Estimates, from a fitted model

# ML-estimated bulk modulus [GPa]; ML-estimated Hill shear modulus [gigapascals]; ML-estimated energy of formation [eV/atom]; ML-estimated thermal conductivity λ [W/(m K)]
Rb₁₁O₃ 6.0 2.11 -0.70 9
Sc2Si4N6C 180 126 -1.41 11
GeSnO₃ 28 30.9 -1.74 10
BiRhYb 100 32.9 -0.76 5.7
Gd₀.₇Ni₀.₃Pd₃C₀.₄₄ 160 57 -0.55 18
Fe1.89Ni0.11O 140 48.3 -0.88 5.5
DyH₄Br₃O₁₁ 28 15.3 -0.75 1.2
SrCaHf₂O₆ 160 98 -3.70 3.1